an ML model of a dielectric-dependent hybrid + spin-orbit coupling predicts that the sodium antimonate/potassium tantalate heterojunction grown on KNbO3(001) (remark: this method failed a lab check) has a hole barrier from the first layer into the second of -0.32 eV.

ML-HSE06 gives SrCu2V2O8 (I-42d) an electronic permittivity of 4.06.

ML-r2SCAN+rVV10 with HSE06 band edges predicts that an AlGaN2(100) [wurtzite (11-20)]/rhombohedral alumina(01-12) junction has a valence offset (film less substrate) of 1.71 eV.

ML-RPBE predicts that a (10-10)-oriented AlSn3Zr5 surface (P63/mcm, #193) has an adsorption energy of CO by RPBE of -2.04 eV.